# A fitted model's guesses for materials that may not exist

Within ML-r²SCAN, Cd3TeO6 (space group P21/c) is found to have an effective hole mass of 3.6 m_0.
KCu2Mg2V3O12 (space group C2/c, monoclinic) was studied in ML-r²SCAN, where its effective hole mass equals 15.7 m_0.
Within ML-r²SCAN, Mg7Ga2Se2O12 (space group P-1, triclinic) is found to have an effective hole mass of 3.5 m_0.
Within ML-r²SCAN+rVV10, FrIn(NH2)4 (space group P4/n, tetragonal) is found to have an effective hole mass of 6.7 m_0.
yttrium thiophosphate (space group C2/m, monoclinic) was studied in ML-r²SCAN+rVV10, where its effective hole mass equals 1.73 m_0.
Within ML-r²SCAN+rVV10, Na4Ag2VCl8 (space group I4/mmm, tetragonal) is found to have an effective hole mass of 4.6 m_0.
Within ML-r²SCAN+rVV10, CsK3Cr2Cu2S8 (space group Fmmm, orthorhombic) is found to have an effective hole mass of 2.81 m_0.
H4PbU3O12 (space group R-3c) was studied in ML-r²SCAN, where its effective hole mass equals 2.23 m_0.
Nb2Ru2BiAs (space group I-4, tetragonal) was studied in ML-r²SCAN, where its effective hole mass equals 0.68 m_0.
Within ML-r²SCAN, Sr9Ca17ZnO27 (space group R3m) is found to have an effective hole mass of 3.12 m_0.
Within ML-r²SCAN, BaAg3AsIrF14 (space group P21, monoclinic) is found to have an effective hole mass of 13.0 m_0.
La4V4Zn3FeO20 (space group P-1, triclinic) was studied in ML-r²SCAN+U, where its effective hole mass equals 24.1 m_0.
Within ML-r²SCAN, SrCaU2O8 (space group R-3m, rhombohedral) is found to have an effective hole mass of 1.95 m_0.
Within ML-r²SCAN+rVV10, C8H6N4OS (space group P-3, trigonal) is found to have an effective hole mass of 6.8 m_0.
Within ML-r²SCAN, Y4Bi8Ta3PO28 (space group P2/m, monoclinic) is found to have an effective hole mass of 3.3 m_0.
CaCO3 (space group P21/c) was studied in ML-r²SCAN, averaged at 300 K, over all directions, where its direction-averaged hole mass equals 5.7 m_0.
Within ML-r²SCAN, NiScHfO4 (space group Imma) is found to have an effective hole mass of 3.8 m_0.
Within ML-r²SCAN, Bi3CNbO9 (space group P21, monoclinic) is found to have an effective hole mass of 2.96 m_0.
InAt2 (space group Pnna) was studied in ML-r²SCAN+rVV10, where its effective hole mass equals 1.30 m_0.
Within ML-r²SCAN+rVV10, H23C16BrN2O7 (space group P-1, triclinic) is found to have an effective hole mass of 12.1 m_0.
Within ML-r²SCAN, NaK2InCl6 (space group R3, rhombohedral) is found to have an effective hole mass of 13.2 m_0.
Within ML-r²SCAN+rVV10, C28H28CuN2O8 (space group P-1, triclinic) is found to have an effective hole mass of 18.6 m_0.
Within ML-r²SCAN+rVV10, without spin-orbit coupling, averaged at 300 K, over all directions, LiMnP2S6 (space group C2) is found to have a direction-averaged hole mass of 2.23 m_0.
Within ML-r²SCAN+rVV10, C14H26N4 (space group P21, monoclinic) is found to have an effective hole mass of 7.1 m_0.
Ba3MgRhO6 (space group R-3c, rhombohedral) was studied in ML-r²SCAN, where its effective hole mass equals 3.5 m_0.
Na3GaTe3 (space group P21/c) was studied in ML-r²SCAN+rVV10, where its effective hole mass equals 1.17 m_0.
CuHfSnO5 (space group P21/c) was studied in ML-r²SCAN+rVV10, where its effective hole mass equals 8.5 m_0.
Within ML-r²SCAN+U, Ba3Fe2O8 (space group R-3m, rhombohedral) is found to have an effective hole mass of 4.1 m_0.
Ge3Mn2ZrO9 (space group P-3m1, trigonal) was studied in ML-r²SCAN+U, where its effective hole mass equals 6.9 m_0.
LaYCrO6 (space group P-1, triclinic) was studied in ML-r²SCAN, where its effective hole mass equals 4.6 m_0.
Within ML-r²SCAN+U, CaNdTaO5 (space group C2/c, monoclinic) is found to have an effective hole mass of 2.55 m_0.
Within ML-r²SCAN+rVV10, K2(NO2)(NO3) (space group P1, triclinic) is found to have an effective hole mass of 10.8 m_0.